Surrogate-model predictions

When Al on Hf's site next to interstitial O in monoclinic HfO2 (space group P21/c) is calculated with ML-predicted hybrid DFT (HSE06) (remark: shallow levels aren't counted), the donor ionization energy (+1/0) is 4.31 eV.

We ran surrogate hybrid DFT (HSE06) on Cl on C's site next to Sn on C's site in C (space group Fd-3m) (remark: shallow levels aren't counted) and found that its E_CBM - E(+3/+2) is 4.56 eV.

We ran surrogate hybrid DFT (HSE06) on La at the Zr position paired with Fe at the Zr position in monoclinic zirconium(IV) oxide (remark: shallow levels aren't counted) and found that its E_CBM - E(0/-1) is 4.13 eV.

We ran ML-predicted hybrid DFT (HSE06) on Na on Ga's site next to O on N's site in wurtzite GaN (space group P63mc) (remark: shallow levels aren't counted) and found that its donor ionization energy (+1/0) is 3.01 eV.

We ran ML-estimated hybrid DFT (HSE06) on Ti at the Hf position paired with Ba at the Hf position in monoclinic hafnium zirconate (HfZrO₄) (space group Pc, no. 7) (an ordered alloy) (remark: shallow levels aren't counted) and found that its E_CBM - E(-3/-4) is 0.13 eV.

When Al on Ga's site next to Nb on Ga's site in β-Ga2O3 (space group C2/m) is calculated with ML-estimated hybrid DFT (HSE06) (remark: shallow levels aren't counted), the donor ionization energy (+1/0) is 0.57 eV.

When an interstitial Na atom paired with As at the O position in alpha-quartz silicon(IV) oxide is calculated with ML-estimated hybrid DFT (HSE06) (remark: shallow levels aren't counted), the donor ionization energy (+1/0) is 4.94 eV.

We ran ML-predicted hybrid DFT (HSE06) on an interstitial Ni atom paired with C at the Ga position in gallium(III) antimonide (GaSb) (remark: shallow levels aren't counted) and found that its E_CBM - E(+1/-1) is 0.24 eV.

When Zr at the Al position paired with Sc at the Al position in aluminium nitride (AlN) is calculated with ML-hybrid DFT (HSE06) (remark: shallow levels aren't counted), the E_CBM - E(0/-1) is 0.59 eV.

We ran estimated hybrid DFT (HSE06) on an interstitial Fe atom paired with Mg at the Ti position in rutile (titanium(IV) oxide) (remark: shallow levels aren't counted) and found that its E_CBM - E(+3/+2) is 3.08 eV.

We ran ML-predicted hybrid DFT (HSE06) on Li at the Zr position paired with As at the O position in tetragonal zirconium(IV) silicate (ZrSiO₄) (space group I4₁/amd, no. 141) (remark: shallow levels aren't counted) and found that its E_CBM - E(+4/+2) is 5.15 eV.

When Ga on Hf's site next to Sn on Hf's site in HfSiO4 (space group I41/amd) is calculated with ML-estimated hybrid DFT (HSE06) (remark: shallow levels aren't counted), the E_CBM - E(-1/-3) is 1.81 eV.

When Cu on Y's site next to interstitial Fe in cubic Y2O3 (space group Ia-3) is calculated with ML-estimated hybrid DFT (HSE06) (remark: shallow levels aren't counted), the E_CBM - E(+2/+1) is 4.28 eV.

We ran surrogate hybrid DFT (HSE06) on Ca on B's site next to interstitial Mn in h-BN (space group P63/mmc) (remark: shallow levels aren't counted) and found that its E_CBM - E(0/-1) is 0.46 eV.

When an interstitial Na atom paired with a S substitutional in elemental silicon (Si) is calculated with ML-estimated hybrid DFT (HSE06) (remark: shallow levels aren't counted), the donor ionization energy (+1/0) is 0.1 eV.

When a missing S atom paired with In at the W position in 2H-tungsten(IV) sulfide is calculated with estimated hybrid DFT (HSE06) (remark: shallow levels aren't counted), the E_CBM - E(-1/-2) is 0.98 eV.

When Ga on O's site next to interstitial Cu in θ-Al2O3 (space group C2/m) is calculated with surrogate hybrid DFT (HSE06) (remark: shallow levels aren't counted), the E_CBM - E(0/-2) is 0.36 eV.

When Si at the S position paired with F at the S position in molybdenite (moly disulfide) (space group P6₃/mmc, no. 194) is calculated with ML-hybrid DFT (HSE06) (remark: shallow levels aren't counted), the donor ionization energy (+1/0) is 1.2 eV.